Surrogate-model predictions

| formula | theory | remark | work of separation [J/m^2] |
|---|---|---|---|
| fcc Cu(111) on a L12 VIr$_3$(111) substrate | surrogate r2SCAN+rVV10 | - | 4.04 |
| WSe2(0001) on Rb2PtCl6(111) | surrogate r2SCAN+rVV10 | - | 0.26 |
| monoclinic Ga$_2$O$_3$(100) on a tetragonal AlGaAs$_2$(100) [zincblende (110)] substrate | surrogate r2SCAN+rVV10 | - | 0.63 |
| P42/mnm TaO2(101) on Pm-3m ScAl3(111) | surrogate r2SCAN+rVV10 | - | 2.29 |
| tetragonal Cs$_2$HgO$_2$(001) on an anti-PbCl2-type Cs$_2$S(001) substrate | surrogate r2SCAN+rVV10 | - | 0.35 |
| AlB2-type YbSi$_2$(10-11) on a PbFCl-type NdOCl(001) substrate | surrogate r2SCAN+rVV10 | this method failed a lab check: work of separation | 0.42 |
| rhombohedral PdCoO$_2$(0001) on a tetragonal HgI$_2$(001) substrate | surrogate r2SCAN+rVV10 | this method failed a lab check: work of separation | 1.85 |
| hexagonal WC(10-10) on a FeB-type ZrGe(001) substrate | surrogate r2SCAN+rVV10 | - | 2.85 |
| orthorhombic SrN$_6$(113) on an orthorhombic SrCaSi(100) substrate | surrogate r2SCAN+rVV10 | - | 0.54 |
| Pm-3m PdCu3(100) on Cmcm ZrSi(010) | surrogate r2SCAN+rVV10 | - | 4.15 |
| orthorhombic TiSi(210) on an orthorhombic Si$_2$N$_2$O(110) substrate | surrogate r2SCAN+rVV10 | this method failed a lab check: work of separation | 2.01 |
| TiSi$_2$(021) [Cmcm] on a tetragonal WSi$_2$(101) substrate | surrogate r2SCAN+rVV10 | - | 2.76 |